Properties predicted by machine learning for materials that may not exist (not first-principles results).

Crystal, Theory, Density ρ [g/cm^3]
amorphous Si85Y13Sr2 oxynitride with 21% N, an ML model of a learned potential, 2.86
amorphous Sr49Se42Y9 oxynitride with 20% N, an ML model of a learned potential, 4.28
non-crystalline Si₀.₅₉Ta₀.₄₁O₂.₂₀₅, an ML model of a learned potential, 4.12
non-crystalline S₂₈Sb₂₁Si₆Te₄₅, an ML model of a learned potential, 4.84
non-crystalline As₁₉Ge₁₉S₄₆Se₁₆, an ML model of a learned potential, 3.09
amorphous Ga42Si31Ta27 oxide, an ML model of a learned potential, 4.35
non-crystalline Ge₀.₈₃Sr₀.₁Ta₀.₀₇O₁.₉₃₅, an ML model of a learned potential, 3.78
non-crystalline Ga₁₄Ge₁₃S₁₇Se₅₀Si₆, an ML model of a learned potential, 3.77
non-crystalline Ge₂₃Se₆₀Te₁₇, an ML model of a learned potential, 4.27
non-crystalline As₃₄Ge₆Se₅₆Te₄, an ML model of a learned potential, 4.25
non-crystalline Ga₀.₉₂Mg₀.₀₈O₁.₄₆, an ML model of a learned potential, 4.18
non-crystalline Ge₀.₇Ta₀.₃O₂.₁₅, an ML model of a learned potential, 4.37
amorphous Ge28Sb7Si7Se58, an ML model of a learned potential, 4.36
amorphous La55Si22Mg12Ti11 oxynitride with 23% N, an ML model of a learned potential, 5.15
amorphous Si50Y50 oxynitride with 34% N, an ML model of a learned potential, 4.13
non-crystalline La₀.₄₈Si₀.₄₁Sc₀.₁₁O₁.₇₀₅, an ML model of a learned potential, 4.67
non-crystalline Y₀.₅Si₀.₂₆Al₀.₂₄O₁.₆₃, an ML model of a learned potential, 4.03
non-crystalline Si₀.₅₉Y₀.₂₅Ti₀.₁Ta₀.₀₆O₁.₉₀₅, an ML model of a learned potential, 3.41
non-crystalline Si₀.₅₆La₀.₃₁Al₀.₁₃OxNy (N/(N+O) = 0.4), an ML model of a learned potential, 4.17
non-crystalline Ge₂₇Si₆Te₆₇, an ML model of a learned potential, 5.11
non-crystalline Si₀.₅₄La₀.₄₆O₁.₇₇, an ML model of a learned potential, 4.36
non-crystalline Si₀.₅₂Sr₀.₃₅Ta₀.₀₇Ti₀.₀₆O₁.₆₈₅, an ML model of a learned potential, 3.63
amorphous Ga42Te58, an ML model of a learned potential, 5.06
non-crystalline Ge₀.₆₈Y₀.₂₆Al₀.₀₆OxNy (N/(N+O) = 0.3), an ML model of a learned potential, 4.34
non-crystalline As₃₉S₅₁Sb₁₀, an ML model of a learned potential, 3.43
non-crystalline As₂S₄₃Se₅₅, an ML model of a learned potential, 3.22
amorphous Mg46Ta20Se18Al16 oxide, an ML model of a learned potential, 4.62
amorphous Sb22Ge14S64, an ML model of a learned potential, 3.33
non-crystalline Ge₂₆S₇₄, an ML model of a learned potential, 2.27
non-crystalline As₂Se₃₂Si₃₃Te₃₃, an ML model of a learned potential, 3.65
amorphous Ge54Sb3Si5Se31Te7, an ML model of a learned potential, 4.70
glassy TiO2-doped SiO2 (3 mol% TiO2), an ML model of a learned potential, 2.16